1. ZnPdF6 [R-3], (10-11) surface: ML-r²SCAN energy of occupied surface states above the valence band maximum 0.84 eV